Crystal  Space group  Case  Method  Remark  Result
AgEuAsS3  P21/c  -  ML-r²SCAN  -  shear modulus 17.7 GPa
(110) ScAsS4 surface  I41/amd  from the bulk band edges  ML-r²SCAN  -  ionization energy 6.73 eV
amorphous Si-K-Y-B-O (cation ratio Si:K:Y:B = 71:18:8:3)  -  -  ML-r²SCAN+rVV10  a learned potential made the glass  Young's modulus 49.5 GPa
(10-1) ZrSe4 surface  C2/c  from the bulk band edges  ML-HSE06  -  ionization energy 5.44 eV
Na4CdO3  Imm2  -  ML-r²SCAN  -  mean lattice thermal conductivity with one isotope of each element at 300 K by the Boltzmann equation in r2SCAN 3.9 W/(m K)
SrZr0.25Ti0.75O3/K0.5Ag0.5Ta0.75Sb0.25O3, (001) orientation, at the in-plane lattice constant of SrZr0.25Ti0.75O3  -  -  an ML model of a dielectric-dependent hybrid+SOC  this method failed a lab check  hole barrier from the first layer into the second 0.05 eV
CaLaPd5Ge2  P4/mmm  -  ML-r²SCAN  -  shear modulus 35.4 GPa
Mg7BrClF12  P1  -  ML-r²SCAN  -  hole mass 7.9 m_e
Al2SiTe  P-3m1  -  ML-r²SCAN+rVV10  -  static dielectric constant 11.1
Na2IrCuH6  P31m  -  ML-HSEsol  -  estimated band gap 2.58 eV
bcc chromium  -  dilute Ga solute  ML-r²SCAN  -  heat of solution from its element -0.15 eV
amorphous Zn-Si-Al-O (cation ratio Zn:Si:Al = 62:24:14)  -  -  ML-r²SCAN+rVV10  a learned potential made the glass  formation energy -2.25 eV/atom
TiGa3/GaN(0001) Schottky junction  -  -  ML-r²SCAN  -  interface energy 0.66 J/m²
Cs2PdS  Cmcm  Pd on Cs's site, in the growth that favours it most  ML-r²SCAN with HSE06 band edges  further charges may be stable  formation energy with Fermi level in mid gap 1.44 eV
TlGaMoF6  C2/c  -  ML-HSE06  -  estimated band gap 3.40 eV
BeZnS2  R3m  -  ML-r²SCAN  -  mean electron effective mass 0.42 m_e
amorphous silicon-tellurium-sulfur (10 at.% Si, 43 at.% Te and 47 at.% S)  -  -  ML-r²SCAN+rVV10  a learned potential made the glass  density 3.90 g/cm³
InGaMoO6  P321  at 300 K  ML-r²SCAN  -  isotopically pure lattice thermal conductivity 3.9 W/(m K)
CaGe2ZnSi  P3m1  -  ML-r²SCAN  -  estimated band gap 0.00 eV
CsNa3US5  I4/m  -  ML-r²SCAN  -  shear modulus 13.8 GPa
(102) Zn4Cu3Ni9Au8 surface  P4/mmm  -  ML-r²SCAN  -  work function 4.78 eV
CsSnBi  P-4m2  -  ML-r²SCAN  -  mean lattice thermal conductivity with one isotope of each element at 300 K by the Boltzmann equation in r2SCAN 0.249 W/(m K)
amorphous Hf17.6Ge8.3Si6.5Zr3.6O48N16  -  -  ML-r²SCAN+rVV10  a learned potential made the glass  Young's modulus 128 GPa
P63/mmc Be(0001) on Pnma MoO3(100)  -  -  ML-r²SCAN+rVV10 with HSE06 band edges  this method failed a lab check  electron barrier 0.21 eV